These calculated values have been blurred a little, so none is exact

corundum (Al2O3), pair made of a Ga-on-Al substitution and a F-on-O substitution (Ga_Al–F_O) / approximate HSE06 (remark: some electrons of Ga_Al(-2) may be the host's own) / binding energy (positive if they attract) (F_O(+1) + Ga_Al(-2) → F_O–Ga_Al(-1)): 2.17 eV
GaN, pair made of a Sn-on-Ga substitution and a Cd-on-Ga substitution (Sn_Ga–Cd_Ga) / approximate HSE06 / binding energy (positive if they attract) (Cd_Ga(-1) + Sn_Ga(+1) → Cd_Ga–Sn_Ga(0)): 0.27 eV